Approximate values from a learned model (not first-principles results):

ML-r2SCAN run on orthorhombic Cu2SrO3 (No. 65), temperature: 300 K finished: tunnelling percent of conductivity = 4
ML-r2SCAN run on orthorhombic Al2InN3 (No. 36), temperature: 300 K finished: tunnelling percent of conductivity = 0
ML-r2SCAN+U run on monoclinic MnLiSi2O6 (No. 15), temperature: 300 K finished: tunnelling percent of conductivity = 10
ML-r2SCAN+rVV10 run on orthorhombic SnPt31S32 (No. 44), temperature: 300 K finished: tunnelling percent of conductivity = 1
ML-r2SCAN run on AgCrTeS4 (P2/m), at 300 K finished: tunnelling percent of conductivity = 6
ML-r2SCAN run on orthorhombic CdBi2SiO6 (No. 60), temperature: 300 K finished: tunnelling percent of conductivity = 45
ML-r2SCAN+rVV10 run on tetragonal GaBe2CuTe4 (No. 121), temperature: 300 K finished: tunnelling percent of conductivity = 0
ML-r2SCAN run on orthorhombic Lu2Ba3N4 (No. 52), temperature: 300 K finished: tunnelling percent of conductivity = 20
ML-r2SCAN run on hexagonal Li2S2 (No. 189), temperature: 300 K finished: tunnelling percent of conductivity = 16
ML-r2SCAN run on Sr2ZnMoO6 (I4/m), at 300 K finished: tunnelling percent of conductivity = 31
ML-r2SCAN run on CaCoN3 (C2/m), at 300 K finished: tunnelling percent of conductivity = 12
ML-r2SCAN run on tetragonal CdZnSi2As4 (No. 82), temperature: 300 K finished: tunnelling percent of conductivity = 1